Surrogate-model predictions

Compound; Method; Remark; Ideal work of separation [J/m²]
c-BN(100)/cubic RbAu(100) interface; ML-predicted r²SCAN+rVV10; -; 0.99
tetragonal MoO2(101)/orthorhombic PdSi(011) interface; ML-predicted r²SCAN+rVV10; -; 1.85
Fddd BaAu2P4(001) on Fm-3m CeO2(111); ML-predicted r²SCAN+rVV10; -; 1.02
cubic Mo3Si(110)/tetragonal CuGaSe2(110) interface; ML-predicted r²SCAN+rVV10; this method failed a lab check: work of separation; 2.82
c-BN(111)B/cubic Si(111) interface; ML-predicted r²SCAN+rVV10; -; 2.31
rock-salt HgPo(100)/rhombohedral Bi2Te3(0001) interface; ML-predicted r²SCAN+rVV10; this method failed a lab check: work of separation; 0.33
hexagonal Zr3Al3C5(0001)/cubic Li3Sb(111) interface; ML-predicted r²SCAN+rVV10; this method failed a lab check: work of separation; 1.24
P63/mcm Hf5Al3N(0001) on P63/mcm Hf5Si3(0001); ML-predicted r²SCAN+rVV10; -; 4.48
RuAl(110) coating on TiSi(210) (FeB structure); ML-predicted r²SCAN+rVV10; this method has passed no lab check, and failed one on pairs that react; 4.04
Ce(111) coating on SnO(001) (litharge structure); ML-predicted r²SCAN+rVV10; this method failed a lab check: a work of adhesion's change between two substrates; 0.9
cubic LaPt2(110)/hexagonal Ta4AlC3(0001) interface; ML-predicted r²SCAN+rVV10; -; 3.86
W(110) coating on C(0001) (graphite structure); ML-predicted r²SCAN+rVV10; this method failed its lab check; 0.67